Machine-learning estimates, not calculations

Task: estimate the ML-predicted HSE06 result for the Cl_Si-Mg_C pair in 4H-SiC (remark: shallow levels aren't counted).
Answer: thermodynamic -1/-2 level above the valence band 3.04 eV